Estimates, from a fitted model

pretty sure the ML-estimated unit-cell parameter a of Cs2 H4 Pd1 (P4_2/mnm) is 6.72 Å